La2MgNi2Al3 in Cm by ML-r2SCAN meta-GGA → G 38.0 GPa
Ca3Sc2O6 in I4/mmm by ML-r2SCAN+rVV10, without spin-orbit coupling, over all directions → effective mass of electrons 1.13 m0
a-SiO2/a-HfO2 interface with P–Lu oxide interlayer (cation ratio 75:25) by ML-r2SCAN meta-GGA (remark: a learned potential made the glass; this method failed a lab check; the HfO2 is largely crystalline) → shift in threshold voltage -0.378 V
tetragonal CuAl2 (110) deposited on cubic GaP (110) by ML-r2SCAN+rVV10 with HSE06 band edges (remark: this method failed a lab check) → Schottky barrier height for electrons 1.26 eV
InTe2Se in P21/c by ML-r2SCAN+rVV10 → G 11.0 GPa
amorphous Ge8Se68Te24 by ML-r2SCAN with HSE06's shift (remark: a learned potential made the glass; this method failed a lab check) → predicted Tauc gap energy E_T 1.06 eV
CsY2CuTeSe3 in Cmcm by ML-HSE06+D3 → ΔH_f -1.68 eV per atom
Ba3LiMgTa3O12 in Pbcm by ML-r2SCANh (remark: without LO-TO splitting) → highest optical phonon frequency at Γ 901 cm-1